Machine-learning estimates, not calculations

At the ML-r²SCAN+rVV10 level, I4/mmm TiAl3(001) on Fm-3m ScSb(100) shows an interfacial work of separation of 1.97 J m⁻².

According to ML-r²SCAN+rVV10, Cu2SnTe3(010) (Imm2)/yttrium orthoferrite (100) (Pnma) (remark: this method failed a lab check: work of separation) has an interfacial work of separation of 0.6 J m⁻².

At the ML-r²SCAN+rVV10 level, yttrium dititanate (100) (Fd-3m)/silica(001) (P41212) shows an interfacial work of separation of 2.36 J m⁻².

At the ML-r²SCAN+rVV10 level, NdPt2(110) (Fd-3m)/palladium diantimonide (110) (Pa-3) shows an interfacial work of separation of 2.52 J m⁻².